- hexagonal Co(0001) grown on hcp Tl(0001): ML-r2SCAN+rVV10 (remark: this method failed a lab check) W_sep 1.96 J m⁻²
- Cu3Nb (111) surface [#221]: an ML model of the study of adsorption in HSE06 (starting from r2SCAN's structures) ΔE_H* (HSE06) -0.80 eV
- Hg0.5Cd0.5Te–Hg0.4375Cd0.5625Te heterointerface, pseudomorphic on Zn0.5Cd0.5Te(001): ML-HSE06+SOC (remark: this method failed a lab check) valence band offset (Hg0.5Cd0.5Te relative to Hg0.4375Cd0.5625Te) 0.02 eV
- Li2Hf3N4 [#186]: ML-r2SCAN meta-GGA electron-phonon resistivity at 300 K 37.4 μΩ-cm
- FrMgSb (11-20) surface [#194]: ML-r2SCAN+rVV10 surface energy 0.44 J m⁻²
- N14H18MgO6 [P21/c]: ML-r2SCAN+rVV10 shear modulus G 10.8 GPa
- Sb0.49Zr0.28S0.23 glass: ML-r2SCAN+rVV10 (remark: a learned potential made the glass) Young's modulus of elasticity 49.5 GPa
- K3GaSn2 [#147]: ML-r2SCAN and r2SCAN+rVV10 low-frequency dielectric constant 13.7
- RbK2GeSe3 [#12]: ML-r2SCAN+rVV10 ΔHf -1.16 eV/atom
- amorphous Ni51Ge49 oxide: ML-r2SCAN meta-GGA (remark: a learned potential made the glass) total dielectric constant (electronic + ionic) 9.7
- Na2CdSiS4 (114) surface [#82]: ML-r2SCAN meta-GGA surface energy 0.45 J m⁻²
- MnZn6Ga [#38]: ML-DFT (PBEsol) B0 102 GPa